Properties predicted by machine learning (not calculations)

crystal  symmetry  case  functional  remark  result
NbFe4Ag  F-43m  (211) surface  ML-DFT-r2SCAN  -  work function 4.15 eV
LaAsTe(100) on an AlInP2(001) [zincblende (100)] substrate  -  -  ML-r2SCAN+rVV10  this method failed a lab check  work of separation 1.04 J/m²
In2MgYNd2Ge4  #156  -  ML-DFT-r2SCAN  4f levels left out  estimated band gap 0.00 eV
monolayer PtS2 on Zn(10-10)  -  -  ML-r2SCAN+rVV10 with HSE06 band edges  this method failed a lab check  electron barrier 0.78 eV
antimony(0001) on a Hf-terminated strontium hafnate (101) substrate  -  -  ML-r2SCAN+rVV10 with HSE06 band edges  -  electron barrier 3.44 eV
InAs/In0.5625Ga0.4375P0.375Sb0.625 on Zn0.25Cd0.75Se(001)  -  -  ML-HSE06+SOC  this method failed a lab check  hole barrier from the first layer into the second -0.42 eV
solid solution of palladium in aluminum at a temperature of 900 K  -  -  ML-DFT-r2SCAN  -  free energy of segregation to grain boundaries -0.36 eV
SrEr2MgSi6Ag2  P3  -  ML-DFT-r2SCAN  -  bulk modulus 81 GPa
Hg0.375Cd0.125Mg0.5Te/Cd0.5625Mg0.4375Te on CdTe(001)  -  -  ML-HSE06+SOC  this method failed a lab check  hole barrier from the first layer into the second 0.18 eV
Tc2AuLa2  #12  -  ML-DFT-r2SCAN  -  shear modulus 21.2 GPa
HgRb2SiO4  #82  -  ML-DFT-r2SCAN  -  hole mass 4.5 m_e
CuRh5Ti4  #123  -  ML-DFT-r2SCAN  -  formation energy -0.73 eV/atom